# Estimates from a network trained on simulations for real and hypothetical materials (not first-principles results)

| Compound | Space group | Case | Method | Remark | Result |
|---|---|---|---|---|---|
| Ni(100)/1L PdS₂ contact | - | - | ML-r²SCAN+rVV10 with HSE06 band edges | this method failed a lab check | n-SBH 0.80 eV |
| interface between Pd₂Si and O-terminated diamond(110) | - | - | ML-DFT (r2SCAN) | - | interface energy E_int 0.31 J m-2 |
| amorphous Zn₀.₄₆In₀.₂₅Ga₀.₁₅Hf₀.₁₄O₁.₃₄ | - | - | ML-r²SCAN+rVV10 | a learned potential made the glass | density (d) 6.58 g/cc |
| amorphous In₀.₆₃Hf₀.₃₃Ga₀.₀₄O₁.₆₆₅ | - | - | ML-r²SCAN+rVV10 | a learned potential made the glass | density (d) 7.70 g/cc |
| La₀.₅Bi₀.₅Ga₀.₅Sc₀.₅O₃/BaTiO₃ heterojunction, (001) orientation, at the in-plane lattice constant of GdScO₃ | - | - | an ML model of a dielectric-dependent hybrid with spin–orbit coupling | this method failed a lab check | CBM of BaTiO₃ relative to La₀.₅Bi₀.₅Ga₀.₅Sc₀.₅O₃ -1.38 eV |
| YB₂O₈ | No. 8 | temperature: 300 | ML-DFT (r2SCAN) | - | isotropic average of the lattice thermal conductivity tensor at 300 K without isotopic disorder (phonon Boltzmann equation, r2SCAN meta-GGA) 2.51 W/m·K |
| Zn0.5Cd0.5S/CdSe on GaAs(001) | - | - | ML-HSE06 with spin–orbit coupling | this method failed a lab check | CBM of CdSe relative to Zn₀.₅Cd₀.₅S -0.51 eV |
| ThO₂(110) [Fm3̄m] covered by KYS₂(101̄4) [R3̄m], coincidence cell 2 | - | - | ML-r²SCAN+rVV10 with HSE06 band edges | - | VBM of KYS₂ relative to ThO₂ 1.74 eV |